Surrogate-model predictions

| Formula | Method | Remark | Interfacial work of separation [J m-2] |
|---|---|---|---|
| TiO (201̄)/RuO₂ (110) stack | surrogate r²SCAN+rVV10 | - | 3.9 |
| Pnma SrGd2O4(001) on Fm-3m Li2S(110) | surrogate r²SCAN+rVV10 | - | 0.6 |
| Pnma MoGe2(101) on P6/mmm ThNi2(0001) | surrogate r²SCAN+rVV10 | - | 3.9 |
| BaAgSb (101̄0)/CaS (100) stack | surrogate r²SCAN+rVV10 | - | 0.5 |
| film of Au (001) on Sr₂TiO₄ (001) (K2NiF4 structure) | surrogate r²SCAN+rVV10 | this method failed a lab check: a work of adhesion's change between two substrates | 0.9 |
| Pt (110)/Nd₂O₃ (011̄1) stack | surrogate r²SCAN+rVV10 | this method failed a lab check: work of separation | 1.9 |
| Ag (111)/β-W (100) stack | surrogate r²SCAN+rVV10 | - | 3.3 |
| WC (101̄0)/NbIr₃ (100) stack | surrogate r²SCAN+rVV10 | - | 5.7 |